Estimated by a model fitted to DFT

a film of CsCl-type TmTl (110) on trigonal Ta2C (01-11) was studied in ML-predicted r2SCAN+rVV10, where its work of separation W_sep equals 2.64 J m-2.

Within ML-predicted r2SCAN+rVV10, a film of cubic Cu3Au (111) on trigonal Sm2O2S (0001) (remark: this method failed a lab check: work of separation) is found to have a work of separation W_sep of 0.91 J m-2.